orthorhombic Al4AtCl3 in Imm2, No. 44 by ML-r²SCAN+rVV10 shifted to the HSE06 gap -> coefficient of direct absorption for 589 nm light 1.1 per μm
Sr3CaNb2O9 in P-3m1 by ML-r²SCAN shifted to the HSE06 gap -> coefficient of direct absorption for 589 nm light 0.0 per μm
rhombohedral AcIBrF in R3m, No. 160 by ML-r²SCAN+rVV10 shifted to the HSE06 gap -> coefficient of direct absorption for 589 nm light 0.0 per μm
Sr3CuNb2O9 in P21/c by ML-r²SCAN shifted to the HSE06 gap -> coefficient of direct absorption for 589 nm light 0.0 per μm
orthorhombic Al4Sc2Te6S3 in Pmmn, No. 59 by ML-r²SCAN shifted to the HSE06 gap -> coefficient of direct absorption for 589 nm light 0.4 per μm
monoclinic Cu5CrO12 in C2, No. 5 by ML-r²SCAN+U shifted to the HSE06 gap -> coefficient of direct absorption for 589 nm light 5.5 per μm
tetragonal Ag2SrP4O12 in P4/nbm, No. 125 by ML-r²SCAN shifted to the HSE06 gap -> coefficient of direct absorption for 589 nm light 0.0 per μm
tetragonal PdLiK2F6 in I4/mmm, No. 139 by ML-r²SCAN shifted to the HSE06 gap -> coefficient of direct absorption for 589 nm light 0.0 per μm